ML-r2SCAN+rVV10 gives an InP(110)/RbCaF₃(100) stack (remark: this method failed a lab check) an ideal work of separation of 0.5 J/m^2.
ML-r2SCAN predicts that GaMg₂LaO₅ (P1̄, #2) has a high-frequency relative permittivity of 3.7.
ML-r2SCAN gives Sc₈GeAs₃Se₄(0001) surface (R3̄m, #166) an E_ads(H) from r2SCAN of -0.8 eV.
ML-r2SCAN predicts that Ca3Al2(SeO3)6 (R-3c) has a hole mass of 12 m_e.